None of the values below was calculated or measured; each is a machine-learned estimate of what the named method would yield. Some random noise has been added.

This section concerns Zr occupying one Mo site next to an extra Zr atom between lattice sites in bulk 2H-MoS2, whose binding energy (separated minus paired, all defects neutral) in ML-predicted HSE06 is 1.9 eV.
The ML-predicted HSE06 prediction for the pairwise binding energy of polar orthorhombic HfO2 containing an interstitial Li atom and one Hf atom in an interstitial position as nearest neighbours (remark: all defects neutral) is -0.39 eV.
The segregation energy (best interface site versus semiconductor bulk, negative values favour pile-up) for the Ta_i defect at the boundary between Si(111) and a film of Os (hcp) (remark: an idealized interface), according to ML-predicted r2SCAN, is -3.2 eV.
The ML-predicted r2SCAN+rVV10 number for the relaxed work of separation (impurity left on the energetically preferred surface) of an overlayer of In(101) on ZnO(10-10) (wurtzite structure) with O at a coverage of 1.00 ML at the buried interface (remark: this method failed a lab check: a work of adhesion's change between two substrates) is 1.7 J/m2.
Property: segregation energy (energy change on moving the dopant from inside the semiconductor to its most stable interface site); system: a single Ga atom replacing Si at the Si(111) face beneath a layer of NbGe2 (remark: an idealized interface); ML-predicted r2SCAN value: -1.1 eV.
If you need the pair stabilization energy (energy saved by combining two neutral defects into a neutral complex) for substitutional Co on the Ge site and Ni on the Si sublattice on neighbouring sites in SiGe (F-43m), ML-predicted HSE06 gives about 0.3 eV.
We report the ML-predicted r2SCAN segregation energy (dopant energy at the best interface site minus that inside the semiconductor) for the vanadium interstitial at the interface of Si(001) with an overlayer of YGa2 (remark: an idealized interface) as -1.9 eV.
